C_P in In2AsP [I-42d] was studied in ML-HSE06 (remark: further charges may be stable), where its (+/0) CTL above the VBM equals 0.01 eV. H_i in Cd3MgS4 [P3m1] was studied in ML-HSE06 (remark: further charges may be stable), where its (+/0) CTL above the VBM equals 2.19 eV. Dy_Tc in TcLaNa2O6 [P21] was studied in ML-HSE06 (remark: further charges may be stable; 4f levels left out), where its (+/0) CTL above the VBM equals 1.16 eV. Hf_Ac in Ac2YRb3O6 [C2/m] was studied in ML-HSE06 (remark: further charges may be stable), where its (+/0) CTL above the VBM equals 4.50 eV.